Rough figures, taken from calculations and perturbed at random.

For the E_b for (La_Hf–Mg_Hf)^{-} from La_Hf^{-} + Mg_Hf^{0} (energy released on pairing) for the La–Mg complex (LaHf–MgHf) in ferroelectric orthorhombic HfO2 (remark: the host may rearrange around Mg_Hf(0)), the approximate PBE0 value is 0.85 eV.
Next is the Na–H complex (Na_Zn–H_i) in cubic ZnS, where approximate HSE puts the E_b for (Na_Zn–H_i)^{2-} from Na_Zn^{-} + H_i^{-} (energy released on pairing) at -0.51 eV.
Next is the As–Cd complex (AsN–CdGa) in hexagonal GaN (remark: As_N–Cd_Ga can rearrange into a lower defect), where approximate HSE puts the E_b for (As_N–Cd_Ga)^{-} from As_N^{0} + Cd_Ga^{-} (energy released on pairing) at 0.06 eV.
When As on N's site next to interstitial N in wurtzite GaN (P63mc) is treated with approximate r²SCAN, the E_b for (As_N–N_i)^{0} from As_N^{0} + N_i^{0} (energy released on pairing) is -0.39 eV.
The approximate PBE0 functional places the E_b for (Ba_Hf–Ta_Hf)^{3-} from Ba_Hf^{2-} + Ta_Hf^{-} (energy released on pairing) for the Ba–Ta complex (BaHf–TaHf) in monoclinic HfO2 at about -0.2 eV.
The approximate r²SCAN result for the E_b for (C_O–F_O)^{-} from C_O^{2-} + F_O^{+} (energy released on pairing) of C on O's site next to F on O's site in β-Ga2O3 (C2/m) is about 0.72 eV.
Going by approximate r²SCAN, the E_b for (N_O–P_Si)^{6+} from N_O^{5+} + P_Si^{+} (energy released on pairing) for the N–P complex (NO–PSi) in zircon (ZrSiO4) (remark: N_O–P_Si(+6) may not be converged; N_O(+5) can rearrange into a lower defect; N_O(+5) may not be converged; the host may rearrange around N_O(+5)) should be -2.3 eV.
We consider Mg on Al's site next to Ti on Al's site in alpha-Al2O3 (R-3c), for which the approximate HSE E_b for (Mg_Al–Ti_Al)^{0} from Mg_Al^{-} + Ti_Al^{+} (energy released on pairing) is about 0.46 eV.
We consider the Ge–Pt complex (GeSi–PtSi) in diamond cubic Si, for which the approximate r²SCAN E_b for (Ge_Si–Pt_Si)^{+} from Ge_Si^{0} + Pt_Si^{+} (energy released on pairing) is about -0.16 eV.
The approximate HSE number for the E_b for E_F at the CBM (energy released on pairing) of C on O's site next to Zr on Ga's site in beta-Ga2O3 (C2/m) is 0.5 eV.
The approximate HSE value of the E_b for E_F at midgap (energy released on pairing) for the Zn–vacancy complex (ZnAl–VN) in wurtzite AlN is about 1.6 eV.
Note on the La–H complex (La_Sr–H_i) in tetragonal SrTiO3 (I4/mcm, #140) (remark: sensitive to the host's soft mode; the perfect host can distort, which the reference lacks): E_b for E_F at the CBM (energy released on pairing) with approximate HSE is -0.22 eV.
Within the approximate PBE0 approximation, the E_b for (Cl_O–N_O)^{0} from Cl_O^{+} + N_O^{-} (energy released on pairing) for the Cl–N complex (ClO–NO) in monoclinic Ga2O3 takes the value about 1.0 eV.
Entry for F on O's site next to interstitial H in wurtzite BeO (P63mc) (remark: some electrons of F_O–H_i(-4) may be the host's own; F_O–H_i(-4) may not be converged; some electrons of F_O(-3) may be the host's own): approximate HSE E_b for (F_O–H_i)^{4-} from F_O^{3-} + H_i^{-} (energy released on pairing) = about -0.29 eV.
For reference, the approximate HSE E_b for E_F at the CBM (energy released on pairing) for the P–Ta complex (PSe–TaW) in 2H-WSe2 is about -0.9 eV.
Based on approximate PBE0, the E_b for (H_i–H_i)^{2-} from H_i^{-} + H_i^{-} (energy released on pairing) for the H–H complex (H_i–H_i) in h-BN (P63/mmc, #194) is estimated at about -0.74 eV.
Q: What is the approximate r²SCAN E_b for (W_Hf–Vac_O)^{+} from W_Hf^{0} + Vac_O^{+} (energy released on pairing) for the W–vacancy complex (WHf–VO) in ordered Hf0.5Zr0.5O2 (Pc, #7, compositionally ordered alloy)? A: 0.86 eV.
The predicted E_b for E_F at midgap (energy released on pairing) for the Ge–vacancy complex (GeSi–VSi) in alpha-quartz SiO2 (P3221, #154) (remark: Ge_Si–v_Si(-1) may not be converged; Ge_Si–v_Si can rearrange into a lower defect), using approximate HSE, is about 0.90 eV.
